# ML estimates for real and hypothetical materials (not first-principles results)

[ML-r²SCAN] strontium bismuth niobium oxide (SrBiNbO5) in C2/c: hole mass = 1.15 m_e
[ML-r²SCAN+rVV10] SiBr2F2 in P2: hole mass = 4.5 m_e